Cd2SSe2Zn (Cmc2_1), cobalt-on-zinc substitution, Δμ at the growth limit of lowest defect ΔHf / ML-r2SCAN+rVV10 with HSE06 band edges (remark: further charges may be stable) / formation energy with the Fermi level at midgap 0.1 eV